These calculated values have been blurred a little, so none is exact

{"formula": "ordered Hf₀.₅Zr₀.₅O₂", "sg": "#7", "case": "N-Ta pair (N(O)–Ta(Hf)), ordered alloy structure", "xc": "approximate HSE06", "remark": "some electrons of N_O–Ta_Hf(-4) may be the host's own", "(2-/4-) thermodynamic transition level above the valence band edge [eV]": 5.79}
{"formula": "c-diindium trioxide", "case": "C-H pair (C(O)–Hᵢ)", "xc": "approximate HSE06", "remark": "the host may rearrange around C_O–H_i(+3)", "(3+/+) thermodynamic transition level above the valence band edge [eV]": 2.04}
{"formula": "corundum aluminum(III) oxide", "case": "Ag interstitial migration, q=+2, unpaired electrons: 1", "xc": "approximate r²SCAN", "three-dimensional migration energy [eV]": 1.81}
{"formula": "beta-trisilicon tetranitride", "case": "C-vacancy pair (C(Si)–Va(N))", "xc": "approximate HSE06", "remark": "C_Si–v_N can rearrange into a lower defect", "E_bind (> 0 is attractive) for neutral defects [eV]": 2.14}
{"formula": "α-SnO", "sg": "P4/nmm", "case": "N on O's site next to Na on Sn's site", "xc": "approximate HSE06", "E_bind (> 0 is attractive) for neutral defects [eV]": -0.52}
{"formula": "monoclinic ZrO2", "sg": "P21/c", "case": "F on O's site next to La on Zr's site", "xc": "approximate HSE06", "E_bind (> 0 is attractive) for neutral defects [eV]": 4.69}
{"formula": "zinc blende ZnSe", "case": "In-vacancy pair (In(Zn)–Va(Se))", "xc": "approximate HSE06", "E_bind (> 0 is attractive) for In(Zn)[+] + Va(Se)[0] + 2 e⁻ → (In(Zn)–Va(Se))[-] [eV]": 1.68}
{"formula": "zinc blende ZnTe", "case": "N-vacancy pair (N(Te)–Va(Zn))", "xc": "approximate HSE06", "remark": "N_Te–v_Zn(+1) can rearrange into a lower defect; the host may rearrange around N_Te–v_Zn(+1); N_Te–v_Zn can rearrange into a lower defect", "(+/0) thermodynamic transition level above the valence band edge [eV]": 0.47}